Machine-learning estimates, not calculations

## ThIr₅(112̄1)/Pt₂Ge₃(201) stack
ML-estimated r2SCAN+rVV10 results
work of separation: 3.59 J/m²

## Al(111)/Ba₂PbO₄(112) stack
ML-estimated r2SCAN+rVV10 results
remark: this method failed a lab check: work of separation
work of separation: 2.7 J/m²